amorphous Al45Mg30Si25 oxide by ML-r2SCAN (remark: a learned potential made the glass) -> estimated electronic gap counting tail states 4.1 eV
trigonal AlAsO$_4$ (space group P3$_1$21), germanium substitutional on oxygen by ML-r2SCAN with HSE06 band edges (remark: further charges may be stable) -> (0/−1) defect level above the top of the valence band 5.0 eV
LaCu7O12 (space group Im-3), Cu migration by the vacancy mechanism, charge: 2, path: the easiest by ML-r2SCAN+U on a learned potential's paths -> migration barrier 2.0 eV
cubic Ca$_3$In$_7$ (space group Im$\bar{3}$m), (111) surface plane by ML-r2SCAN -> workfunction 3.6 eV
a-La$_{0.55}$Lu$_{0.32}$Te$_{0.13}$O$_{1.565}$ by ML-r2SCAN+rVV10 (remark: a learned potential made the glass) -> Young's modulus of elasticity 79 GPa
a-SiO$_2$/a-HfO$_2$ heterostructure with a ternary oxide interlayer of 75 cation% Nb and 25 cation% Ta by ML-r2SCAN (remark: a learned potential made the glass; this method failed a lab check; the HfO2 is largely crystalline) -> threshold voltage shift -0.23 V
Ta$_5$Si$_3$ (101) (I4/mcm)/IrF$_3$ (0001) (R$\bar{3}$c) interface by ML-r2SCAN+rVV10 (remark: this method failed a lab check) -> W$_{sep}$ 4.9 J/m^2
amorphous Y95Zr5 oxynitride with 20% N by ML-r2SCAN+rVV10 (remark: a learned potential made the glass) -> mass density (ρ) 5.1 g/cm3
tetragonal Ca$_3$Al$_2$N$_4$ (space group I4/m) by ML-r2SCANh -> electronic part of the relative permittivity (ε$_{el}$) 4.8
orthorhombic Ca$_4$AsP$_3$O$_{14}$ (space group Amm2), (010) surface plane, from the bulk band edges by ML-HSE06 -> ionization potential (IP) 7.8 eV
BaPdS$_2$ (110) (Cmcm) covered by Ti$_3$AlN (110) (Pm$\bar{3}$m) by ML-r2SCAN+rVV10 with HSE06 band edges (remark: this method failed a lab check) -> n-type barrier height 0.1 eV
TlPtPO4 (space group C2/c), neutral P vacancy, P-rich by ML-r2SCAN -> defect formation energy 10.4 eV
monoclinic Mn$_7$Ag$_5$ (space group C2/m), manganese diffusion via vacancies, path: the easiest by ML-r2SCAN on a learned potential's paths -> migration barrier 0.8 eV
monoclinic BaHf(TaO$_4$)$_2$ (space group C2/m) by ML-r2SCAN -> bulk modulus K 68 GPa
tetragonal SrCaSn (space group P4/nmm) by ML-HSE06 -> electronic part of the relative permittivity (ε$_{el}$) 12
tetragonal TbThTe (space group P4/nmm), (101) surface plane by ML-r2SCAN -> workfunction 3.1 eV
In$_{0.6875}$Ga$_{0.3125}$As/AlP$_{0.8125}$Sb$_{0.1875}$ heterojunction, strained to InP (001) by ML-HSE06+SOC (remark: this method failed a lab check) -> conduction band offset E$_c$(AlP$_{0.8125}$Sb$_{0.1875}$) − E$_c$(In$_{0.6875}$Ga$_{0.3125}$As) 0.4 eV
AlIn3B4As8 (space group Pc) by ML-r2SCAN and r2SCAN+rVV10 -> total (electronic + ionic) dielectric constant 13
orthorhombic Ca$_7$Bi$_3$O$_2$ (space group Cmmm), neutral calcium vacancy, in the calcium-rich limit by ML-r2SCAN+rVV10 -> defect formation energy 0.4 eV
orthorhombic SrPtO$_3$ (space group Cmcm), temperature: 300 by ML-r2SCAN -> average LTC at 300 K excluding isotope scattering, from r2SCAN Boltzmann transport calculations 29 W m-1 K-1
hexagonal InGaS$_3$ (space group P6$_1$) by ML-r2SCANh -> electronic part of the relative permittivity (ε$_{el}$) 5.3
Ba$_5$V$_3$O$_{12}$F apatite by ML-HSE06 -> electronic part of the relative permittivity (ε$_{el}$) 3.1
Au(001) on La2SiO5(−101) (X1 oxyorthosilicate structure) by ML-r2SCAN+rVV10 with HSE06 band edges -> n-type barrier height 3.5 eV
orthorhombic YPd$_2$B$_3$ (space group Cmcm) by ML-r2SCAN -> formation energy from the elements -0.5 eV/atom